Surrogate-model predictions

compound; functional; remark; work of separation [J/m²]
CdS(11-20) [P63mc] covered by TaGe2(10-10) [P6222]; ML-r2SCAN+rVV10; this method failed a lab check: work of separation; 1.35
Ti5Si3(10-10) [P63/mcm] covered by PrMg2(110) [Fd-3m]; ML-r2SCAN+rVV10; -; 2.71
ZrO2(111) [Fm-3m] covered by Pd2Si(0001) [P-62m]; ML-r2SCAN+rVV10; this method failed a lab check: work of separation; 1.21
Pb(001) on HfSiO4(100) (zircon structure); ML-r2SCAN+rVV10; this method failed a lab check: a work of adhesion's change between two substrates; 0.42
Nd2O3(01-11) [P-3m1] covered by CdSe(11-20) [P63mc]; ML-r2SCAN+rVV10; -; 0.55
Zr5Al3C(0001) [P63/mcm] covered by TiAl(101) [P4/mmm]; ML-r2SCAN+rVV10; -; 3.17
GdTaO4(001) [P2/c] covered by Tm(10-10) [P63/mmc]; ML-r2SCAN+rVV10; this method failed a lab check: work of separation; 2.25
NiS(11-20) [R3m] covered by FeCo(110) [Pm-3m]; ML-r2SCAN+rVV10; -; 3.1
Hf5Te4(100) [I4/m] covered by InTe(110) [Fm-3m]; ML-r2SCAN+rVV10; -; 0.83
PbF4(001) [I4/mmm] covered by YSi2(001) [I41/amd]; ML-r2SCAN+rVV10; this method failed a lab check: work of separation; 4.55
Sr2NI(10-14) [R-3m] covered by BiTi8O7(010) [Cmmm]; ML-r2SCAN+rVV10; this method failed a lab check: work of separation; 0.73
Ca2Ta2O7(100) [Fd-3m] covered by Rb2SnCl6(100) [Fm-3m]; ML-r2SCAN+rVV10; -; 0.72
Rb2TeCl6(111) [Fm-3m] covered by Co(111) [Fm-3m]; ML-r2SCAN+rVV10; this method failed a lab check: work of separation; 0.76
Ag2BaS2(0001) [P-3m1] covered by Cr(100) [Im-3m]; ML-r2SCAN+rVV10; this method failed a lab check: work of separation; 1.77
WC(10-10) [P-6m2] covered by CaAg(111) [Cmcm]; ML-r2SCAN+rVV10; -; 2.39
Rb2TeCl6(111) [Fm-3m] covered by Al(111) [Fm-3m]; ML-r2SCAN+rVV10; this method failed a lab check: work of separation; 0.73
GaN(0001)B [P63mc] covered by Pm(0001) [P63/mmc]; ML-r2SCAN+rVV10; this method failed a lab check: work of separation; 3.26
La2Hf2O7(110) [Fd-3m] covered by Pd3S(001) [Cmcm]; ML-r2SCAN+rVV10; this method failed a lab check: work of separation; 0.92
P6/mmm YGa2(0001) on Pm-3m YAg(100); ML-r2SCAN+rVV10; -; 3.04
P6422 TaSi2(0001) on P4/mcc NbTe4(111); ML-r2SCAN+rVV10; -; 1.7
Pm-3m ScPt(110) on P-3m1 Nd2O2Se(01-11); ML-r2SCAN+rVV10; this method failed a lab check: work of separation; 1.23
Fm-3m PtIn2(111) on Pm-3m ZrRh3(100); ML-r2SCAN+rVV10; -; 2.83
Ca3BN3(110) [P4/mmm] covered by LuVO4(110) [I41/amd]; ML-r2SCAN+rVV10; -; 0.91
Au(100) [Fm-3m] covered by PaIr3(100) [Pm-3m]; ML-r2SCAN+rVV10; -; 3.61